These calculated values have been blurred a little, so none is exact

formula; space group; case; method; remark; result
3C-carborundum; -; diffusion of the S_Si-V_Si complex, net charge 0, unpaired electrons: 2; approximate r2SCAN meta-GGA; -; migration barrier (in all three dimensions) 4.71 eV
hexagonal lanthanum(III) oxide; -; diffusion of interstitial copper, singly positive; approximate HSE06 hybrid DFT; -; migration barrier (within the (0 0 1) plane) 0.64 eV
Si2N2O; Cmc21; N on O's site next to a vacancy of O; approximate HSE06 hybrid DFT; -; binding energy (positive if they attract) (between neutral defects) 0.3 eV
m-hafnium dioxide; -; calcium substituting for hafnium paired with sulfur substituting for oxygen; approximate HSE06 hybrid DFT; -; transition level above valence band (+2/0) 2.2 eV
MgO; Fm-3m; La migration by the interstitial mechanism, rock-salt, charge +3; approximate HSE06 hybrid DFT; "In r2SCAN a form with the displaced host atom further from the guest, or the host further rearranged, lies up to 0.9 eV below the lowest compact form; The r2SCAN search in 128 sites also met a path whose top is at only about 2.7 eV"; migration barrier (in all three dimensions) 4.86 eV
m-zirconium oxide; -; germanium substituting for zirconium paired with interstitial oxygen; approximate HSE06 hybrid DFT; -; transition level above valence band (0/-2) 2.7 eV
cubic zinc telluride; -; aluminum substituting for zinc paired with nitrogen substituting for tellurium; approximate HSE06 hybrid DFT; -; binding energy (positive if they attract) (between neutral defects) 2.85 eV
alpha-gallium(III) nitride; -; tin substituting for gallium paired with interstitial hydrogen; approximate HSE06 hybrid DFT; -; binding energy (positive if they attract) (Sn_Ga(+1) + H_i(-1) → Sn_Ga–H_i(0)) 0.96 eV
boron nitride; F4̄3m; silicon substituting for boron paired with a boron monovacancy; approximate HSE06 hybrid DFT; v_B(-3) may not be converged; binding energy (positive if they attract) (Fermi level at the conduction band's bottom) 2.63 eV
InGaZnO4; P2/m; Ga on Zn's site next to a vacancy of O, an ordered alloy; approximate HSE06 hybrid DFT; -; binding energy (positive if they attract) (Fermi level at mid-gap) -0.83 eV
rutile germanium oxide; -; fluorine substituting for oxygen paired with an oxygen monovacancy; approximate HSE06 hybrid DFT; -; binding energy (positive if they attract) (F_O(+1) + v_O(0) → F_O–v_O(+1)) 0.94 eV
2H-tungsten(IV) selenide; P6₃/mmc; chlorine substituting for selenium paired with a selenium monovacancy; approximate HSE06 hybrid DFT; -; transition level above valence band (+1/0) 0.76 eV